Throughout this document, values are a machine-learned model's estimates of what the named functional would produce, not calculations or measurements. Some random noise has been added.

If you need the binding energy (energy released when two neutral defects form a neutral pair) for Ba at a site normally held by Ge and Br substituting for Ge on neighbouring sites in germanium, estimated HSE06 gives about 3.43 eV.
The entry for one Ru atom in place of a host Cu atom paired with a single Cu vacancy at nearest-neighbour distance in Cu2O records the estimated HSE06 binding energy (cost of moving the two defects far apart, all species neutral) as 1.75 eV.
For a film of Pd(111) on PtCoO2(11-20) (delafossite structure) with F at an areal density of 12.1 nm^-2 at the interface (remark: not checked against measurements), the relaxed film-substrate work of separation expected from estimated r2SCAN is 2.1 J/m².
As for an extra Pd atom between lattice sites in the first coordination shell of Ag at an interstitial site in Si, the defect-pair binding energy (all species neutral, positive for attraction) with estimated HSE06 comes out at about 1.0 eV.
This section concerns Zn occupying one Si site located at the SiGe(110)/ZrMo2 boundary (remark: an idealized interface), whose segregation energy (negative when the best interface site is more stable than a site inside the semiconductor) in estimated r2SCAN is -1.3 eV.
Estimated r2SCAN work of separation (relaxed, with the impurity staying on whichever surface gives the lower energy) for Sn(100) in contact with ruthenium diboride-type RuB2(210) across an interface containing a sheet density of 1.3e15 Cl atoms per cm² (remark: not checked against measurements): 0.6 J/m2.
Property: attachment energy (one extra neutral interstitial joining a neutral cluster, positive if bound); system: an extra B atom between lattice sites held at the Bi2V cluster in Si; estimated HSE06 value: about 5.2 eV.
Estimated HSE06 | θ-Al2O3 containing the Ge_Al substitutional defect and the Se-on-O substitution as nearest neighbours | binding energy (separated minus paired, all defects neutral) | -0.6 eV
